Estimates, from a fitted model

For each compound: ML-estimated heat of formation [eV per atom]; ML-estimated elastic modulus [gigapascals]; ML-estimated bulk modulus K [gigapascals]; ML-estimated Debye temperature [K]
K₆P₇AuO₁₆ -2.2 33 25.2 270
Sn₂Er₂Te₇ -0.8 45 30.8 170
Ti₀.₉₅Sn₀.₅₆Mo₀.₀₅ -0.46 140 113 320
Mg₃TmP₂BrO₉ -3.1 130 102 510
AsH₅ 0.14 10 5.0 210
I₂Al₈O₁₃ -3.0 150 115 520
TaMn -0.17 300 204 390
C₃Ca₅ -0.22 57 50.1 360
H₂S₂O₇ (P2₁/c, No. 14) -1.3 22 14.2 280
Hg₁₁Pr -0.17 35 43.8 110
S0.9O0.1N 0.47 14 10.5 210
YbGe₇PtW₄ -0.24 220 181 340
Au₃CrI₁₂ -0.19 20 15.3 110
TiCo2Sn0.95Ge0.05 (Fm-3m) -0.42 200 165 400
LuNaRb₂Cl₆ (Fm3̄m, No. 225) -2.4 29 22.1 200
zirconium monoboride (ZrB) (Fm3̄m, No. 225) -0.8 310 170 580
BiGe 0.00 56 49.7 160
BiCo (P6₃/mmc, No. 194) 0.10 150 109 250
Na₂INO₃ -1.0 28 23.0 220
Tb5Si2AgPd2Se14 -1.3 75 64 230
H₅V (C2/m, No. 12) 0.07 52 26.9 480
CaTiS3 -1.8 90 71 370
Pd₃Si₄ -0.44 160 148 360
scandium dioxide (ScO₂) (P2₁/c, No. 14) -3.3 230 193 690